Cr2Mn9Pu6As3O5 (R3c, No. 161); ML-r2SCAN; electrical resistivity at 300 K: 151 μΩ-cm
Au4InGeP2 (Fmmm); ML-r2SCAN; ΔEf: 0.00 eV per atom
Mg3(PO4)2 (P-1); ML-HSE06; predicted E_gap: 7.00 eV
amorphous Si19.3Al10La4.3Ti2.1O64.3; ML-r2SCAN+rVV10 (remark: a learned potential made the glass); elastic modulus (E): 78 GPa
Ir2CaSrGe2 (10-1) (P21/m, No. 11); ML-r2SCAN+rVV10; WF: 2.93 eV
a-HfO2/Ru3Tl interface, with 7 interfacial O atoms per nm²; ML-r2SCAN (remark: a learned potential made the glass; this method failed a lab check); gate electrode EWF: 5.19 eV
NaTa0.25Sb0.75O3/NaNb0.75Sb0.25O3 on PrScO3(001); an ML model of a dielectric-dependent hybrid with spin–orbit coupling (remark: this method failed a lab check); valence-band edge of NaTa0.25Sb0.75O3 above that of NaNb0.75Sb0.25O3: -0.31 eV
InLa12Si6 (P2/m, No. 10); ML-r2SCAN; ΔEf: -0.61 eV per atom
ReSc2C2 (Pnma, No. 62); ML-r2SCAN, quasi-harmonic to first order; mean linear thermal expansion coefficient at room temperature from r2SCAN: 6.1 10⁻⁶/K
Cu2GeF6 (P42/mnm, No. 136); ML-HSE06; ion-clamped dielectric constant: 2.62
a-SiO2/a-HfO2 (oxide layer: 75% Rb + 25% Gd); ML-r2SCAN (remark: a learned potential made the glass; this method failed a lab check; the HfO2 is largely crystalline); threshold voltage shift: -1.721 V
Zr3Al2Ga4N10 (Cc); ML-DD-r2SCANH with spin-orbit coupling; predicted E_gap: 3.54 eV